Machine-learning estimates, not calculations

According to ML-predicted r2SCAN+rVV10, Ti2AlN(0001)/Ta3AlC2(0001) has a separation work of 5.78 J m-2.
According to ML-predicted r2SCAN+rVV10, IrO2(101)/Ni2In3(10-10) has a separation work of 2.45 J m-2.
At the ML-predicted r2SCAN+rVV10 level, TaN(10-11) [P-6m2]/RbErS2(10-11) (remark: this method failed a lab check: work of separation) shows a separation work of 1.45 J m-2.
At the ML-predicted r2SCAN+rVV10 level, W5Si3(100)/YZn(100) shows a separation work of 3.13 J m-2.
According to ML-predicted r2SCAN+rVV10, Nb5Ge3(110)/TiRe(110) has a separation work of 4.84 J m-2.
According to ML-predicted r2SCAN+rVV10, I41md NbAs(103) on R-3m NaHF2(01-12) (remark: this method failed a lab check: work of separation) has a separation work of 0.51 J m-2.
At the ML-predicted r2SCAN+rVV10 level, Cd(10-10)/orthorhombic SrZrO3(010) (remark: this method failed a lab check: work of separation) shows a separation work of 0.8 J m-2.
According to ML-predicted r2SCAN+rVV10, Ta2Si(211)/LiH(100) (remark: this method failed a lab check: work of separation) has a separation work of 1.25 J m-2.
At the ML-predicted r2SCAN+rVV10 level, RuB2(100)/Ni3C(11-23) shows a separation work of 4.21 J m-2.
At the ML-predicted r2SCAN+rVV10 level, YbSi2(11-20)/RuAl2(001) (remark: this method failed a lab check: work of separation) shows a separation work of 2.44 J m-2.
According to ML-predicted r2SCAN+rVV10, AlInN2(110) [wurtzite (10-10)]/NaCl(110) has a separation work of 1.18 J m-2.
At the ML-predicted r2SCAN+rVV10 level, NbB(001)/AuSn(10-11) shows a separation work of 2.64 J m-2.
According to ML-predicted r2SCAN+rVV10, CrO2(101)/Au(111) has a separation work of 1.16 J m-2.
At the ML-predicted r2SCAN+rVV10 level, MgGeAs2(001)/Ba2SnO4(001) shows a separation work of 1.02 J m-2.
At the ML-predicted r2SCAN+rVV10 level, Na(110)/Ca3SiO(100) (remark: this method failed a lab check: work of separation) shows a separation work of 0.54 J m-2.
According to ML-predicted r2SCAN+rVV10, Hf2Te(001)/ZrSi2(010) has a separation work of 2.27 J m-2.